Surrogate-model predictions

ML-predicted r²SCAN+rVV10 run on P4_2/mnm MgF2 (100) with an Im-3m Mo (100) overlayer (remark: this method failed a lab check: work of separation) finished: work of separation = 0.75 J/m²
ML-predicted r²SCAN+rVV10 run on corundum-type Ga2O3 (0001)–NiAl (110) interface (remark: this method failed a lab check: a work of adhesion's change between two substrates) finished: work of separation = 1.44 J/m²